Estimated by a model fitted to DFT

1. cubic ZrRu (100) grown on cubic potassium hexachloroplatinate (100): ML-estimated r2SCAN+rVV10 (remark: this method failed a lab check: work of separation) work of separation 2.41 J/m²
2. P-6m2 MoP(0001) on Fm-3m LiI(110): ML-estimated r2SCAN+rVV10 (remark: this method failed a lab check: work of separation) work of separation 0.99 J/m²
3. P6<sub>3</sub>mc CdS(11-20) covered by P6<sub>3</sub>/mmc VP(10-10): ML-estimated r2SCAN+rVV10 (remark: this method failed a lab check: work of separation) work of separation 0.63 J/m²
4. Ir(111) on Si-ended Mo5Si3(110) (W5Si3 structure): ML-estimated r2SCAN+rVV10 (remark: this method has passed no lab check, and failed one on pairs that react) work of separation 4.28 J/m²
5. Fm-3m PbS(111) covered by Fm-3m LaSe(100): ML-estimated r2SCAN+rVV10 (remark: this method failed a lab check: work of separation) work of separation 0.68 J/m²
6. P4<sub>1</sub>32 Nb<sub>3</sub>Al<sub>2</sub>C(100) covered by Fm-3m Ir(100): ML-estimated r2SCAN+rVV10 work of separation 5.47 J/m²
7. P6<sub>3</sub>mc CdS(10-10) covered by P4/mmm CuAu(001): ML-estimated r2SCAN+rVV10 (remark: this method failed a lab check: work of separation) work of separation 1.56 J/m²
8. P6<sub>3</sub>/mmc RhTe(10-11) covered by I4<sub>1</sub>md TaAs(103): ML-estimated r2SCAN+rVV10 work of separation 1.83 J/m²
9. P-31m CaSb<sub>2</sub>O<sub>6</sub>(10-12) covered by P4/nmm WO<sub>3</sub>(001): ML-estimated r2SCAN+rVV10 work of separation 0.7 J/m²
10. P4/mmm TiAl(101) covered by Fm-3m ZrN(100): ML-estimated r2SCAN+rVV10 work of separation 2.19 J/m²
11. R-3 CrBr<sub>3</sub>(0001) covered by Fd-3m YNi<sub>2</sub>(111): ML-estimated r2SCAN+rVV10 (remark: this method failed a lab check: work of separation) work of separation 0.97 J/m²
12. P2<sub>1</sub>/m ZrTe<sub>3</sub>(001) covered by P6<sub>3</sub>/mmc Sr(10-11): ML-estimated r2SCAN+rVV10 work of separation 1.67 J/m²
13. P6<sub>4</sub>22 TaSi<sub>2</sub>(0001) covered by Pm-3m VIr<sub>3</sub>(111): ML-estimated r2SCAN+rVV10 work of separation 5.5 J/m²
14. Pnma Ru2Si(010) on F-43m GaSb(110): ML-estimated r2SCAN+rVV10 (remark: this method failed a lab check: work of separation) work of separation 2.41 J/m²
15. P6<sub>3</sub>/mmc Mg(0001) covered by I4/m Ti<sub>5</sub>Se<sub>4</sub>(100): ML-estimated r2SCAN+rVV10 work of separation 0.64 J/m²
16. Pm-3m NdZn(100) covered by Fm-3m ScS(100): ML-estimated r2SCAN+rVV10 work of separation 1.7 J/m²
17. P-6m2 WC(10-10) covered by P6/mmm YCo<sub>5</sub>(10-10): ML-estimated r2SCAN+rVV10 work of separation 4.18 J/m²
18. Fm-3m LiI(100) covered by Pm-3m RuAl(111): ML-estimated r2SCAN+rVV10 (remark: this method failed a lab check: work of separation) work of separation 1.13 J/m²
19. P63/mmc Ru(0001) on I-42d CuGaS2(110): ML-estimated r2SCAN+rVV10 (remark: this method failed a lab check: work of separation) work of separation 2.28 J/m²
20. Pnma ThS2(100) on R-3m KBiS2(10-14): ML-estimated r2SCAN+rVV10 work of separation 0.41 J/m²
21. Immm CsO(011) covered by Fm-3m ScSe(100): ML-estimated r2SCAN+rVV10 (remark: this method failed a lab check: work of separation) work of separation 0.29 J/m²
22. P63/mmc Tc(10-10) on P63mc BeO(11-20): ML-estimated r2SCAN+rVV10 (remark: this method failed a lab check: work of separation) work of separation 0.92 J/m²
23. I-42d CaGeN<sub>2</sub>(110) covered by P4<sub>2</sub>/mnm MnF<sub>2</sub>(100): ML-estimated r2SCAN+rVV10 work of separation 1.11 J/m²
24. Pnma SnSe(100) covered by P6/mmm TaB<sub>2</sub>(10-12): ML-estimated r2SCAN+rVV10 (remark: this method failed a lab check: work of separation) work of separation 1.73 J/m²